ZnGa2Te4 (space group I-4), Tb on Zn's site; ML-DFT-HSE06 (remark: further charges may be stable; 4f levels left out); transition level above valence band (+1/0): 1.59 eV
NaErS2 (space group R-3m), Fe on Er's site; ML-DD-RSH-CAM (remark: further charges may be stable; 4f levels left out); transition level above valence band (+1/0): 0.19 eV
MgCd2S3 (space group Imm2), In on Cd's site; ML-DFT-HSE06 (remark: further charges may be stable); transition level above valence band (+1/0): 2.78 eV
FrHS2O7 (space group P-1), O vacancy; ML-DD-RSH-CAM (remark: further charges may be stable); transition level above valence band (+1/0): 3.97 eV
ZnMo2O7 (space group P21), Nb on Mo's site; ML-DD-RSH-CAM (remark: further charges may be stable); transition level above valence band (+1/0): 3.26 eV
monoclinic Ga3ScP4 (space group Cm), substitutional silicon on the gallium site (Si_{Ga}); ML-DD-RSH-CAM (remark: further charges may be stable); transition level above valence band (+1/0): 2.29 eV
La2W2O9 (space group P-1), N on O's site; ML-r2SCAN with HSE06 band edges (remark: further charges may be stable); transition level above valence band (+1/0): 1.85 eV
SrHg2O2Cl2 (space group P21/c), La on Sr's site; ML-DFT-HSE06 (remark: further charges may be stable); transition level above valence band (+1/0): 2.89 eV
tetragonal ordered Cd0.2Zn0.8Se (space group I-4m2), antisite selenium on the zinc sublattice (Se_{Zn}); ML-r2SCAN with HSE06 band edges (remark: further charges may be stable); transition level above valence band (+1/0): 0.50 eV
cubic SnRa6O8 (space group Fm-3m), vacant oxygen site (Va_{O}); ML-DD-RSH-CAM (remark: further charges may be stable); transition level above valence band (+1/0): 3.66 eV
monoclinic PdS2 (palladium disulfide) (space group Cc), antisite sulfur on the palladium sublattice (S_{Pd}); ML-DD-RSH-CAM (remark: further charges may be stable); transition level above valence band (+1/0): 0.45 eV
tetragonal BiOI (bismuth oxide iodide) (space group P4/nmm), vacant iodine site (Va_{I}); ML-r2SCAN+rVV10 with HSE06 band edges (remark: further charges may be stable); transition level above valence band (+1/0): 2.22 eV
CuHg2InS4 (space group Pmn21), Cl on S's site; ML-r2SCAN with HSE06 band edges (remark: further charges may be stable); transition level above valence band (+1/0): 0.71 eV
manganese germanium diphosphide chalcopyrite, substitutional aluminum on the manganese site (Al_{Mn}); ML-r2SCAN with HSE06 band edges (remark: further charges may be stable); transition level above valence band (+1/0): 1.69 eV
monoclinic GaIn2Cu3Se6 (space group C2), substitutional magnesium on the copper site (Mg_{Cu}); ML-r2SCAN with HSE06 band edges (remark: further charges may be stable); transition level above valence band (+1/0): 0.93 eV
monoclinic AlSr2GeN (space group P21/m), substitutional gadolinium on the strontium site (Gd_{Sr}); ML-r2SCAN with HSE06 band edges (remark: further charges may be stable; 4f levels left out); transition level above valence band (+1/0): 0.61 eV